Surrogate-model predictions

YIr₂(111) on YH₂(111) by ML-estimated r2SCAN+rVV10 -> work of separation 2.36 J/m²
Bi(01-12) on Ti₃Se₄(10-10) by ML-estimated r2SCAN+rVV10 -> work of separation 0.91 J/m²
PrPt₂(100) on NbGa₃(101) by ML-estimated r2SCAN+rVV10 -> work of separation 3.11 J/m²
Mg(10-11) on FeNi(001) by ML-estimated r2SCAN+rVV10 -> work of separation 2.42 J/m²
hexagonal C(0001) on TbZn(110) by ML-estimated r2SCAN+rVV10 -> work of separation 1.09 J/m²
ErAs(100) on YCu₅(10-10) by ML-estimated r2SCAN+rVV10 -> work of separation 1.91 J/m²
CoSi(110) on Ta₃B₂(100) by ML-estimated r2SCAN+rVV10 -> work of separation 5.22 J/m²
Zn(0001) on SrAg₅(0001) by ML-estimated r2SCAN+rVV10 -> work of separation 1.66 J/m²